Values estimated by a neural network (not first-principles results):

ML-DFT-HSE06 run on Mg3Sb2As4 (I4122), Sb on Mg's site (remark: further charges may be stable) finished: transition level above valence band (0/-1) = 1.15 eV
ML-r²SCAN with HSE06 band edges run on cadmium(II) sulfide (F-43m, No. 216), phosphorus substituting for sulfur (remark: further charges may be stable) finished: transition level above valence band (0/-1) = 0.98 eV
ML-DD-RSH-CAM run on cryolite-type sodium hexafluoroindate, vacancy on the fluorine sublattice (remark: further charges may be stable) finished: transition level above valence band (0/-1) = 9.34 eV
ML-DFT-HSE06 run on Ag2SnTe2S (P21/c), N on Te's site (remark: further charges may be stable) finished: transition level above valence band (0/-1) = 0.10 eV
ML-DD-RSH-CAM run on CdZnSeS (R3m, No. 160), vacancy on the sulfur sublattice (remark: further charges may be stable) finished: transition level above valence band (0/-1) = 2.61 eV
ML-DFT-HSE06 run on Cd3SeS2 (Fdd2), Br on Se's site (remark: further charges may be stable) finished: transition level above valence band (0/-1) = 2.26 eV
ML-r²SCAN+rVV10 with HSE06 band edges run on TiMoS4 (Amm2), Re on Mo's site (remark: further charges may be stable) finished: transition level above valence band (0/-1) = 0.85 eV
ML-r²SCAN+rVV10 with HSE06 band edges run on CuSbSe2 (Pnma), N on Se's site (remark: further charges may be stable) finished: transition level above valence band (0/-1) = 0.00 eV
ML-r²SCAN+rVV10 with HSE06 band edges run on AlGaSe3 (Cmc21, No. 36), nitrogen substituting for selenium (remark: further charges may be stable) finished: transition level above valence band (0/-1) = 0.40 eV
ML-r²SCAN with HSE06 band edges run on CaPdF6 (R-3, No. 148), vacancy on the palladium sublattice (remark: further charges may be stable) finished: transition level above valence band (0/-1) = 2.47 eV
ML-r²SCAN with HSE06 band edges run on ordered Ba0.8Ca0.2O (I4/m, No. 87), nitrogen substituting for oxygen (remark: further charges may be stable) finished: transition level above valence band (0/-1) = 2.17 eV
ML-r²SCAN with HSE06 band edges run on NbCu2BO4 (R-3m, No. 166), copper antisite on the boron site (remark: further charges may be stable) finished: transition level above valence band (0/-1) = 0.55 eV
ML-DFT-HSE06 run on ordered Sr0.5Ca0.5P (P-62m, No. 189), boron substituting for phosphorus (remark: further charges may be stable) finished: transition level above valence band (0/-1) = 0.88 eV
ML-r²SCAN+rVV10 with HSE06 band edges run on tellurium (P3121, No. 152), substitutional antimony dopant (remark: further charges may be stable) finished: transition level above valence band (0/-1) = 0.00 eV
ML-r²SCAN with HSE06 band edges run on Cu2AlBSe4 (I-4, No. 82), nickel substituting for copper (remark: further charges may be stable) finished: transition level above valence band (0/-1) = 1.93 eV
ML-r²SCAN+rVV10 with HSE06 band edges run on MoSe2 (R3m), Mn on Mo's site (remark: further charges may be stable) finished: transition level above valence band (0/-1) = 0.79 eV
ML-r²SCAN with HSE06 band edges run on Zn3Mo2O9 (P21/m), Ni on Mo's site (remark: further charges may be stable) finished: transition level above valence band (0/-1) = 1.77 eV
ML-r²SCAN with HSE06 band edges run on calcium zirconium hexafluoride (R-3m, No. 166), fluorine self-interstitial (remark: further charges may be stable) finished: transition level above valence band (0/-1) = 2.26 eV
ML-DD-RSH-CAM run on Cd2ZnTe2Se (Cmc21), Co on Cd's site (remark: further charges may be stable) finished: transition level above valence band (0/-1) = 1.98 eV
ML-DFT-HSE06 run on Ga7BN8 (Cm, No. 8), carbon substituting for nitrogen (remark: further charges may be stable) finished: transition level above valence band (0/-1) = 1.09 eV
ML-DD-RSH-CAM run on SnZn3Se4 (P-4m2), Se on Sn's site (remark: further charges may be stable) finished: transition level above valence band (0/-1) = 0.88 eV
ML-DFT-HSE06 run on CsSnP3 (R-3m), Sb on Sn's site (remark: further charges may be stable) finished: transition level above valence band (0/-1) = 1.38 eV
ML-r²SCAN with HSE06 band edges run on Cu2ZnSiTeS3 (Cm, No. 8), iron substituting for zinc (remark: further charges may be stable) finished: transition level above valence band (0/-1) = 1.53 eV
ML-r²SCAN with HSE06 band edges run on CaHf2WO8 (Cmmm), Ca vacancy (remark: further charges may be stable) finished: transition level above valence band (0/-1) = 1.02 eV
ML-r²SCAN+rVV10 with HSE06 band edges run on SbPS4 (P-1), N on S's site (remark: further charges may be stable) finished: transition level above valence band (0/-1) = 0.52 eV
ML-r²SCAN+rVV10 with HSE06 band edges run on InP (F-43m), Cd on In's site (remark: further charges may be stable) finished: transition level above valence band (0/-1) = 0.05 eV
ML-DFT-HSE06 run on ZnSc2Se4 (Fd-3m), Sc on Se's site (remark: further charges may be stable) finished: transition level above valence band (0/-1) = 1.51 eV
ML-r²SCAN with HSE06 band edges run on BeGaAsTe (R3m, No. 160), arsenic antisite on the gallium site (remark: further charges may be stable) finished: transition level above valence band (0/-1) = 1.58 eV
ML-DFT-HSE06 run on C8H8Pd2N8 (P21/c, No. 14), vacancy on the hydrogen sublattice (remark: further charges may be stable) finished: transition level above valence band (0/-1) = 2.90 eV
ML-r²SCAN with HSE06 band edges run on KZnGaAl2P4 (P3m1), Mg on Al's site (remark: further charges may be stable) finished: transition level above valence band (0/-1) = 0.12 eV
ML-DFT-HSE06 run on ZnAlRhO4 (Imma, No. 74), vacancy on the oxygen sublattice (remark: further charges may be stable) finished: transition level above valence band (0/-1) = 2.80 eV
ML-DFT-HSE06 run on indium antimonate (P21/c, No. 14), silicon substituting for antimony (remark: further charges may be stable) finished: transition level above valence band (0/-1) = 1.09 eV